a trigonal CaMg2As2(0001)/orthorhombic Sb2S3(100) stack was studied in ML-r²SCAN+rVV10 with HSE06 band edges, where its valence offset (film less substrate) equals 1.26 eV.
Sm2SiMo2O7 in P2221, orthorhombic was studied in ML-HSE06 (remark: 4f levels left out), where its predicted band gap equals 2.37 eV.
Ge5Te3 in Cmcm, orthorhombic was studied in ML-r²SCAN+rVV10, where its energy of formation equals 0.04 eV per atom.
Within ML-r2SCAN, MgScAl2Pt2Rh2 in Fm-3m, cubic is found to have a plasma frequency of 5.21 eV.